A fitted model's guesses for known or invented materials

ML-r2SCAN+U gives Y3Mg2ScGe2O12 (space group R-3) an effective mass (holes) of 2.8 m0.
ML-r2SCAN meta-GGA gives monoclinic thorium zirconium gold sulfide (ThZrAu4S6) (space group No. 14) an effective mass (holes) of 1.0 m0.
ML-r2SCAN+rVV10 gives monoclinic BiAc2H27N9F9 (space group No. 14) an effective mass (holes) of 6 m0.
ML-HSE06 with spin-orbit coupling where it matters, averaged at 300 K gives C12H19Ga (space group P-1) (carriers: holes) an avg. mh* at the HSE06 level of 6 m0.
ML-r2SCAN meta-GGA predicts that monoclinic yttrium lanthanum oxide (YLaO4) (space group No. 14) has an effective mass (holes) of 2.3 m0.
ML-r2SCAN meta-GGA predicts that monoclinic K2Hf3O8 (space group No. 11) has an effective mass (holes) of 5 m0.
ML-r2SCAN+rVV10 gives hexagonal strontium thorium cadmium selenide (Sr2ThCdSe5) (space group No. 189) an effective mass (holes) of 1.2 m0.
ML-r2SCAN meta-GGA predicts that monoclinic GeIrF6 (space group No. 8) has an effective mass (holes) of 9 m0.